Estimates, from a fitted model

# ML-estimated Debye temperature [K]; ML-estimated thermal conductivity κ [W/(m K)]; ML-estimated T_m [K]
Pd<sub>3</sub>Se<sub>4</sub>, 211 7.7 1000
Sr<sub>2</sub>CuTe<sub>0.54</sub>W<sub>0.46</sub>O<sub>6</sub>, 396 2.1 1800
Ba<sub>0.85</sub>Rh<sub>0.06</sub>Ir<sub>3.94</sub>As<sub>12</sub>, 309 5.0 1700
Sn<sub>0.38</sub>In<sub>0.62</sub>Te, 170 0.59 860
CeSn₂Ru₂, 234 14 1700
BaFe<sub>2</sub>Sn<sub>9</sub>, 216 4.7 920
Hf<sub>2</sub>Se<sub>5</sub>, 199 3.1 1600
Sr<sub>2</sub>CuTe<sub>0.81</sub>W<sub>0.19</sub>O<sub>6</sub>, 395 2.5 1700
Ba<sub>2</sub>CuTe<sub>0.5</sub>W<sub>0.5</sub>O<sub>6</sub>, 351 1.9 1800
Ir<sub>2</sub>SSn<sub>4</sub>, 241 2.2 1400
Al<sub>7</sub>OsPt<sub>2</sub>, 383 20 1700
Mo5P2.1B0.9, 493 18 2200
Pt<sub>7</sub>Si<sub>4</sub>Sm<sub>3</sub>, 260 13 1900
LaO (lanthanum monoxide), 357 43 2700
ErRhSn<sub>2</sub>, 240 15 1600
TbAg2B, 243 20 1400